Estimates for ideal, clean interfaces

When rhombohedral NaScO<sub>2</sub>(10-14)/tetragonal HgI<sub>2</sub>(001) is calculated with ML-estimated r2SCAN+rVV10, the interface separation energy is 0.29 J m-2.
When I4/mmm NbGa3(001) on P-4m2 Si3Ge(110) [diamond structure (100)] is calculated with ML-estimated r2SCAN+rVV10 (remark: this method failed a lab check: work of separation), the interface separation energy is 2.99 J m-2.
When hexagonal Mg(0001)/monoclinic YTaO<sub>4</sub>(001) is calculated with ML-estimated r2SCAN+rVV10 (remark: this method failed a lab check: work of separation), the interface separation energy is 0.86 J m-2.
We ran ML-estimated r2SCAN+rVV10 on CuZn(110) on Y<sub>2</sub>Si<sub>2</sub>O<sub>7</sub>(111) (thortveitite structure) (remark: this method failed a lab check: a work of adhesion's change between two substrates) and found that its work of interfacial separation per unit area is 0.76 J m-2.
When cubic LaNi<sub>2</sub>(100)/rhombohedral BaTiF<sub>6</sub>(01-12) is calculated with ML-estimated r2SCAN+rVV10 (remark: this method failed a lab check: work of separation), the interface separation energy is 1.19 J m-2.
We ran ML-estimated r2SCAN+rVV10 on cubic Nb(110)/cubic LaRu<sub>2</sub>(110) and found that its interface separation energy is 4.26 J m-2.
When tetragonal Ta<sub>3</sub>B<sub>2</sub>(100)/tetragonal RuO<sub>2</sub>(110) is calculated with ML-estimated r2SCAN+rVV10, the interface separation energy is 4.96 J m-2.
We ran ML-estimated r2SCAN+rVV10 on Cmcm ZrGe2(021) on Pnma NiGe(101) and found that its interface separation energy is 2.33 J m-2.
We ran ML-estimated r2SCAN+rVV10 on trigonal Ti<sub>2</sub>O(10-10)/cubic Pd(100) and found that its interface separation energy is 5.43 J m-2.
When tetragonal TaRu(110)/tetragonal Ta<sub>4</sub>N<sub>5</sub>(100) is calculated with ML-estimated r2SCAN+rVV10, the interface separation energy is 4.1 J m-2.
We ran ML-estimated r2SCAN+rVV10 on Pm-3m NdCd(100) on P21/c ZnAs2(100) (remark: this method failed a lab check: work of separation) and found that its interface separation energy is 2.33 J m-2.
We ran ML-estimated r2SCAN+rVV10 on orthorhombic ScAlO<sub>3</sub>(100)/tetragonal HfO<sub>2</sub>(100) and found that its interface separation energy is 2.35 J m-2.